Properties predicted by machine learning (not first-principles results)

La₄RuPt₂ in Pbam, orthorhombic by ML-r²SCAN → bulk modulus 60 GPa
BiZn₉In₁₅Sn₇N₃₂ in Cm, monoclinic by ML-HSE06 → predicted band gap 0.81 eV
Cm AlGa3N4(010) [wurtzite (11-20)] on Pm-3m K3OI(100), fit 2 by ML-r²SCAN+rVV10 (remark: this method failed a lab check) → work of separation 1.55 J/m²
YMoN₃(010) slab in Cc, monoclinic by ML-r²SCAN → ionization potential 5.29 eV
Im-3m W(110) on Amm2 La4O4Se3(100) by ML-r²SCAN+rVV10 with HSE06 band edges (remark: this method failed a lab check) → electron barrier 0.63 eV
RbK₂H₃ in P3̄m1, trigonal by ML-r²SCAN+rVV10 → hole mass 1.61 m_e
tetragonal In(110)/monoclinic As₂Te₃(001) by ML-r²SCAN+rVV10 with HSE06 band edges (remark: this method failed a lab check) → electron barrier 0.18 eV
Ni₃Ge₂BiSe in Pmma, orthorhombic by ML-r²SCAN+rVV10 → plasma frequency 4.21 eV
Rh₆Sn₂₃(110) slab in Fm3̄m, cubic by ML-RPBE → adsorption energy of OH by RPBE 0.00 eV
La4Y2As15 in P-3m1 by ML-r²SCAN → formation energy -1.02 eV/atom
bilayer LiTa2S4 by ML-r²SCAN+rVV10 (remark: this method failed a lab check) → work of separation 0.395 J/m²
iridium disulphide in Pnma, orthorhombic, chlorine atom occupying a sulfur lattice site by ML-r²SCAN with HSE06 band edges (remark: further charges may be stable) → transition level above valence band (0/-1) 1.08 eV
Zn15Zr16MoS48 in P1 by ML-HSE06 → predicted band gap 1.05 eV
NbRhSe₄ homobilayer by ML-r²SCAN+rVV10 (remark: this method failed a lab check) → work of separation 0.354 J/m²
RhCu₃Al₄(215) slab in P4/mmm, tetragonal by an ML model of the study of adsorption in HSE06+D4 (starting from r²SCAN+rVV10's structures) → adsorption energy of O by HSE06+D4 -0.95 eV
ErPt2 on Ga2AsSb(001) by ML-r²SCAN → interface energy 0.39 J/m²